Ti (0001)/InTaO4 (010) (wolframite structure)
functional: ML-r2SCAN+rVV10 with HSE06 band edges
Schottky barrier to the conduction band: 1.13 eV

Sb (0001)/Bi2O3 (010) (bismite structure)
functional: ML-r2SCAN+rVV10 with HSE06 band edges
Schottky barrier to the conduction band: 1.54 eV

Pd(001) on ScPO4(100) (zircon structure)
functional: ML-r2SCAN+rVV10 with HSE06 band edges
Schottky barrier to the conduction band: 2.61 eV

La (001)/Sr-terminated SrHfO3 (101) (orthorhombic perovskite structure)
functional: ML-r2SCAN+rVV10 with HSE06 band edges
Schottky barrier to the conduction band: 1.11 eV

Pt (001)/ZnO (10−10) (wurtzite structure)
functional: ML-r2SCAN+rVV10 with HSE06 band edges
Schottky barrier to the conduction band: 0.66 eV

Mg(0001) on Sr-ended SrHfO3(010) (orthorhombic perovskite structure)
functional: ML-r2SCAN+rVV10 with HSE06 band edges
Schottky barrier to the conduction band: 1.70 eV

Sn (100)/AlPO4 (10−12) (berlinite structure)
functional: ML-r2SCAN+rVV10 with HSE06 band edges
Schottky barrier to the conduction band: 2.65 eV

Mg (0001)/KBr (110) (rock salt structure)
functional: ML-r2SCAN+rVV10 with HSE06 band edges
Schottky barrier to the conduction band: 1.89 eV

CuPd (110)/Hf-terminated SrHfO3 (010) (orthorhombic perovskite structure)
functional: ML-r2SCAN+rVV10 with HSE06 band edges
Schottky barrier to the conduction band: 2.94 eV

Cu(001) on BeO(11−20) (wurtzite structure)
functional: ML-r2SCAN+rVV10 with HSE06 band edges
Schottky barrier to the conduction band: 4.98 eV

Hf (0001)/ThO2 (111) (fluorite structure)
functional: ML-r2SCAN+rVV10 with HSE06 band edges
Schottky barrier to the conduction band: 1.48 eV

Cu(001) on LaGaO3(120) (orthorhombic perovskite structure)
functional: ML-r2SCAN+rVV10 with HSE06 band edges
Schottky barrier to the conduction band: 2.34 eV

Cr (110)/Na2O (110) (antifluorite structure)
functional: ML-r2SCAN+rVV10 with HSE06 band edges
Schottky barrier to the conduction band: 0.09 eV

TiAl (101)/Sb2O3 (100) (valentinite structure)
functional: ML-r2SCAN+rVV10 with HSE06 band edges
Schottky barrier to the conduction band: 0.90 eV

Pb (001)/CaF2 (110) (fluorite structure)
functional: ML-r2SCAN+rVV10 with HSE06 band edges
Schottky barrier to the conduction band: 4.46 eV

Fe(110) on ZrO2(110) (polar orthorhombic hafnia structure)
functional: ML-r2SCAN+rVV10 with HSE06 band edges
Schottky barrier to the conduction band: 1.83 eV